These calculated values have been blurred a little, so none is exact

At the approximate r2SCAN level, nitrogen diffusing interstitially in hafnium silicate in I4₁/amd (zircon-type, +3 charge state) shows a migration energy (E_m) for three-dimensional transport of 2.86 eV. At the approximate r2SCAN level, zirconium diffusing interstitially in alumina in R-3c (corundum, +4 charge state) (remark: 2 of the search's elastic bands or relaxations gave no result, which could hide a lower path) shows a migration energy (E_m) for three-dimensional transport of 3.63 eV. At the approximate HSE06 level, a fluorine–indium defect pair (F_O–In_Hf) in monoclinic hafnium oxide in P2₁/c shows a pair binding energy (positive = bound) for F_O (q = -1) + In_Hf (q = -1) → (F_O–In_Hf) (q = -2) of 1.52 eV. According to approximate HSE06, an arsenic–titanium defect pair (As_Si–Ti_Si) in 4H-silicon carbide has a (+1/0) charge transition level below the CBM of 0.59 eV.